| crystal | symmetry | case | method | remark | result |
|---|---|---|---|---|---|
| FePdAs6 | C2/m | (010) surface | ML-r2SCAN+rVV10 | - | surface energy 1.2 J/m² |
| Ac4GaSi8Ru7 | Fmmm | - | ML-r2SCAN | - | plasma frequency 2.6 eV |
| Sb(0001) on a LiTaO3(10−10) substrate | - | - | ML-r2SCAN+rVV10 with HSE06 band edges | - | electron barrier 1.8 eV |
| SnGe7Sb3P21 | I4 | - | ML-r2SCAN | without LO-TO splitting | highest zone-center phonon frequency 448 cm⁻¹ |
| amorphous GeSeS (atomic ratio Ge:Se:S = 56:13:31) | - | - | ML-r2SCAN | a learned potential made the glass | static dielectric constant 20 |
| InAs/In0.5Al0.5As0.5Sb0.5 heterostructure (substrate: Zn0.5625Mg0.4375Te(110)) | - | - | ML-HSE06+SOC | this method failed a lab check | electron barrier from the first layer into the second 0.9 eV |
| ZnS(001)/ScNi2 interface | - | - | ML-r2SCAN with HSE06 band edges | this method failed a lab check | electron barrier 0.9 eV |
| Ga2TaO5 | Pc | N-on-O substitution | ML-HSE06 | further charges may be stable | transition level above valence band (0/-1) 0.7 eV |
| AgAl2SbTe2(112) | I-4m2 | from the bulk band edges | ML-HSE06 | - | ionization potential 5.3 eV |
| MnAgO2 | R-3m | - | ML-r2SCAN | - | predicted band gap 0.1 eV |
| CaNi4Sn2 | I4/mcm | - | ML-r2SCAN | - | formation energy -0.3 eV per atom |
| Sn16Te31 | P3 | - | ML-r2SCAN+rVV10 | - | shear modulus 13 GPa |
| amorphous Sn–In–Si–O (25.9 at.% Sn, 7.3 at.% In, 1.4 at.% Si and 65.5 at.% O) | - | - | ML-r2SCAN+rVV10 | a learned potential made the glass | formation energy -1.8 eV/atom |
| PdTl | Pm-3m | - | ML-r2SCAN | - | shear modulus 19 GPa |
| Ag2MgSiSe4 | I-4 | single Mg ↔ Si site swap, charge: 0 | ML-r2SCAN+rVV10 | - | energy to exchange two nearby atoms 1.7 eV |
| Mg2Hg2TeSe3 | I-42d | Sb on Te's site | an ML model of the study of a defect (r2SCAN+rVV10, against HSE06's band edges) | further charges may be stable | defect's formation energy in mid-gap, under the growth that favours it 1.1 eV |